* a-SiO<sub>2</sub>/a-HfO<sub>2</sub> interface with WO_x interlayer (W dose 3.6×10¹⁴ cm⁻²): ML-r²SCAN (remark: a learned potential made the glass; this method failed a lab check; the HfO2 is largely crystalline) change in threshold voltage -0.222 V
* Zr<sub>3</sub>TiO<sub>8</sub> (I-42m), interstitial Cu (Cu<sub>i</sub>), at the chemical potential limit most favorable to the defect: ML-r2SCAN with HSE06 band edges (remark: further charges may be stable) midgap formation energy 2.41 eV
* CsKTlGaF<sub>6</sub>(1 1 0) surface (F-43m): ML-r²SCAN IP 7.01 eV
* Pa-3 PtP2(100) on R-3c Al2O3(0001): ML-r2SCAN+rVV10 with HSE06 band edges valence band offset ΔE<sub>v</sub> (positive if lower in Al<sub>2</sub>O<sub>3</sub>) 2.26 eV
* Mg<sub>2</sub>Be<sub>2</sub>Al<sub>2</sub>SiN<sub>6</sub> (Pmn2<sub>1</sub>): ML-r²SCAN G 127 GPa
* Pd<sub>5</sub>Te<sub>4</sub>(1 1 -3) surface (C2/m): ML-RPBE RPBE adsorption energy of CO -0.58 eV
* HIO(PO<sub>4</sub>) (P2<sub>1</sub>2<sub>1</sub>2<sub>1</sub>): ML-r2SCAN+U (remark: without LO-TO splitting) top zone-centre optical mode 3122 cm^-1
* Mn(SeO<sub>4</sub>)<sub>2</sub> (P-3): ML-r2SCAN+U+rVV10 bulk modulus K 29.7 GPa
* fluorine in silver at 800 K: ML-r²SCAN ΔG<sub>seg</sub> (bulk → GB) -0.59 eV
* ZnMoCl6 (C2/m): ML-r2SCAN+U m<sub>h</sub> 3.4 m0
* CrCoPdRh (Pmmm): ML-r²SCAN bulk modulus K 175 GPa
* Cs2HgSnSe4 (C2/c), interstitial Se: ML-r2SCAN with HSE06 band edges (remark: further charges may be stable) ε(1+/0) − E<sub>v</sub> 0.44 eV
* POF (P21/m), P on O's site: ML-HSE (remark: further charges may be stable) ε(1+/0) − E<sub>v</sub> 1.32 eV
* CdTe (P6<sub>4</sub>22), Y substitutional on Cd (Y<sub>Cd</sub>): ML-DD-RSH-CAM (remark: further charges may be stable) ε(1+/0) − E<sub>v</sub> 1.04 eV
* AgNi<sub>5</sub>Te<sub>8</sub> (F-43m): ML-r²SCAN enthalpy of formation -0.18 eV atom⁻¹
* Nb<sub>5</sub>WMn<sub>4</sub> (P4/mmm): ML-r²SCAN Drude plasma frequency 4.67 eV